Machine-learning estimates, not calculations

According to ML-HSE06, a Cl atom at an interstitial site beside a C interstitial in 4H-SiC (remark: shallow levels aren't counted) has a ε(+2/+1) − E_V of 0.4 eV.
According to ML-HSE06, Re at a site normally held by Si and B at a site normally held by Si on neighbouring sites in α-quartz SiO2 [P3221] has an energy gain upon B_Si(0) + Re_Si(+1) → B_Si–Re_Si(+1) of 1.97 eV.
According to surrogate HSE06, Ag on Hf's site next to Na on Hf's site in polar orthorhombic HfO2 has a complex binding energy for total charge 0 of 1.13 eV.
According to estimated HSE06, the C_Zr-Ca_Zr pair in HfZrO4 [Pc] (an ordered alloy) has a defect-pair binding energy for C_Zr(-2) + Ca_Zr(-2) → C_Zr–Ca_Zr(-4) of -0.05 eV.